Estimated by a model fitted to DFT

| crystal | theory | remark | work of separation [J m⁻²] |
|---|---|---|---|
| P4/mmm platinum manganese (110)/P6_3mc zinc sulfide (10-10) interface | surrogate r2SCAN+rVV10 | this method failed a lab check: work of separation | 1.48 |
| Pm-3m lanthanum tristannide (100)/Fd-3m YIr2(100) interface | surrogate r2SCAN+rVV10 | - | 2.81 |
| I-43d Cu15Si4(100)/P6_3/mmc AuSn(10-11) interface | surrogate r2SCAN+rVV10 | - | 2.04 |
| P-3m1 Ag2F(01-11) on R-3 Ba2BiSbO6(10-11) | surrogate r2SCAN+rVV10 | this method failed a lab check: work of separation | 0.68 |
| Pbcn FeAl3Si2(001)/P3_121 IrGe4(10-11) interface | surrogate r2SCAN+rVV10 | - | 2.64 |
| R-3m PtCoO2(0001)/Fm-3m scandium arsenide (100) interface | surrogate r2SCAN+rVV10 | - | 4.05 |
| Pna21 BiInO3(010) on P42/mnm GeO2(100) | surrogate r2SCAN+rVV10 | - | 0.94 |
| P2_1/c hafnium oxide (10-1)/Pnma barium bromide (100) interface | surrogate r2SCAN+rVV10 | - | 0.79 |
| P63/mmc LaSeF(10-10) on Pm-3m KZnF3(110) | surrogate r2SCAN+rVV10 | - | 0.52 |
| Fm-3m cobalt disilicide (110)/Fd-3m silicon(100) interface | surrogate r2SCAN+rVV10 | this method failed a lab check: work of separation | 2.48 |
| hafnium(0001) coating on Ti-terminated Ti2SC(0001) | surrogate r2SCAN+rVV10 | this method has passed no lab check, and failed one on pairs that react | 3.87 |
| P-3m1 zirconium ditelluride (0001)/P6_3/mmc terbium(0001) interface | surrogate r2SCAN+rVV10 | - | 1.91 |